crystal; space group; method; adsorption energy of O by HSE06 [eV]
Y₃Ni₃Si(010) surface; Cmcm; an ML model of the study of adsorption in HSE06 (starting from r2SCAN+rVV10's structures); -2.3